Estimated by a model fitted to DFT

With estimated r2SCAN+rVV10, we obtain for CuInTe2(110)/GeS(100) a work of interfacial separation of 0.26 J/m^2.
With estimated r2SCAN+rVV10, we obtain for CaTiO3(100)/Ba3SiO5(112) a work of interfacial separation of 0.65 J/m^2.
With estimated r2SCAN+rVV10, we obtain for Cu(100)/Bi4Ge3O12(110) (remark: this method failed a lab check: work of separation) a work of interfacial separation of 1.39 J/m^2.
Calculations on P63/mmc Be(0001) on Pm-3m TiRe(111) with estimated r2SCAN+rVV10 yield a work of interfacial separation of 4.69 J/m^2.
Calculations on P21/m HfTe3(001) on P4/nmm BaHfN2(001) with estimated r2SCAN+rVV10 (remark: this method failed a lab check: work of separation) yield a work of interfacial separation of 0.81 J/m^2.
With estimated r2SCAN+rVV10, we obtain for Co2MnSn(111)/CaAg(111) a work of interfacial separation of 2.66 J/m^2.
With estimated r2SCAN+rVV10, we obtain for SrO2(001)/LiCl(100) a work of interfacial separation of 0.72 J/m^2.
Calculations on P6/mmm YGa2(11-20) on Fm-3m TiC(100) with estimated r2SCAN+rVV10 yield a work of interfacial separation of 2.15 J/m^2.
With estimated r2SCAN+rVV10, we obtain for the Cu3Au(111)/C40-type VSi2(0001) interface (remark: this method has passed no lab check, and failed one on pairs that react) a work of separation (WoS) of 3.13 J/m^2.
Calculations on the Be(0001)/Ta-terminated CuAl2-type Ta2B(001) interface with estimated r2SCAN+rVV10 (remark: this method has passed no lab check, and failed one on pairs that react) yield a work of separation (WoS) of 4.14 J/m^2.
Calculations on TiAl(101)/cubic C(110) with estimated r2SCAN+rVV10 (remark: this method failed a lab check: work of separation) yield a work of interfacial separation of 5.05 J/m^2.
With estimated r2SCAN+rVV10, we obtain for the Y(0001)/Pt-terminated delafossite-type PtCoO2(0001) interface (remark: this method has passed no lab check, and failed one on pairs that react) a work of separation (WoS) of 5.92 J/m^2.